## BaSrZn3 (001) (Cmcm)
ML-r²SCAN results
γ_surf: 0.54 J/m^2

## a-Hf0.78Sr0.13Y0.09O1.666N0.106
ML-r²SCAN+rVV10 results
remark: a learned potential made the glass
density: 8.44 g/cm^3

## FeAgZn2 (P4/mmm)
ML-r²SCAN results
room-temperature resistivity: 11.9 μΩ·cm

## MgAg(100) deposited on Bi2MoO6(110)
ML-r²SCAN+rVV10 with HSE06 band edges results
remark: this method failed a lab check
Φ_Bn: 0.02 eV